Estimates for ideal, clean interfaces

ML-predicted r2SCAN+rVV10 predicts that Cu3NbSe4(110) on a CdP2(100) substrate has an interface separation energy of 0.76 J/m^2. ML-predicted r2SCAN+rVV10 gives I4/mcm Zr2Ni(211) on R-3m RbDyS2(0001) (remark: this method failed a lab check: work of separation) an interface separation energy of 0.31 J/m^2. ML-predicted r2SCAN+rVV10 predicts that Im-3m V(100) on I-4 ZnIn2Te4(100) (remark: this method failed a lab check: work of separation) has an interface separation energy of 1.95 J/m^2. ML-predicted r2SCAN+rVV10 predicts that MnIr(101) on a BaSiO3(001) substrate (remark: this method failed a lab check: work of separation) has an interface separation energy of 1.09 J/m^2. ML-predicted r2SCAN+rVV10 gives InGaSb2(100) [zincblende (110)] on a ZnGeAs2(110) substrate an interface separation energy of 0.81 J/m^2. ML-predicted r2SCAN+rVV10 predicts that the Cu3Au(111)–Al-terminated 211 MAX-type Ti2AlC(0001) interface (remark: this method has passed no lab check, and failed one on pairs that react) has a work of interfacial separation per unit area of 3.07 J/m^2. ML-predicted r2SCAN+rVV10 predicts that Lu(0001) on an IrSi(101) substrate has an interface separation energy of 4.09 J/m^2. ML-predicted r2SCAN+rVV10 predicts that YCo5(10-10) on a PtCoO2(11-20) substrate has an interface separation energy of 3.2 J/m^2. ML-predicted r2SCAN+rVV10 predicts that Nb5Si3(100) on a Sr3GeO(010) substrate (remark: this method failed a lab check: work of separation) has an interface separation energy of 1.7 J/m^2. ML-predicted r2SCAN+rVV10 predicts that Ibam Na3AgO2(001) on I4/mmm Ca4Bi2O(001) has an interface separation energy of 0.51 J/m^2. ML-predicted r2SCAN+rVV10 predicts that YZn(100) on a Tm2O2S(0001) substrate (remark: this method failed a lab check: work of separation) has an interface separation energy of 2.36 J/m^2. ML-predicted r2SCAN+rVV10 gives Fd-3m ZrMo2(111) on Pm-3m NdCd(111) an interface separation energy of 3.93 J/m^2.